Machine-learning estimates, not calculations

rhombohedral LaAlO3, complex of the Ag-on-La substitution and the V_La defect at nearest-neighbour separation | ML-estimated HSE06 | energy gain upon Ag_La(-2) + v_La(-3) → Ag_La–v_La(-5): -0.65 eV
monoclinic HfO2 (P21/c), Ni_i interstitial next to an extra, interstitial O atom | ML-HSE06 | neutral complex dissociation energy: 2.23 eV
4H-SiC, substitutional H on the Si site adjacent to substitutional vanadium on the Si site | ML-estimated HSE06 | binding energy (positive if they attract) (between neutral defects): 1.88 eV
bixbyite Y2O3, Cd substituting for Y with an interstitial O atom as its nearest neighbour | estimated HSE06 | binding energy for Cd_Y(0) + O_i(0) → Cd_Y–O_i(0): 0.68 eV
cubic GaAs, first-neighbour pair formed by a single Ca atom replacing Ga and a single Fe interstitial | ML-estimated HSE06 | binding energy (positive if they attract) (between neutral defects): 1.27 eV
wurtzite AlN (P63mc), Ge at an Al site next to Lu in place of one Al atom | estimated HSE06 | binding energy of the -1 complex: 0.43 eV
monoclinic ZrO2, complex of the Al-on-Zr substitution and the K_i defect at nearest-neighbour separation | estimated HSE06 | binding energy (positive if they attract) (Al_Zr(-1) + K_i(+1) → Al_Zr–K_i(0)): 0.97 eV
hexagonal BN, La-on-B substitution next to a single Ge atom replacing B | surrogate HSE06 | binding energy (positive if they attract) (between neutral defects): 0.59 eV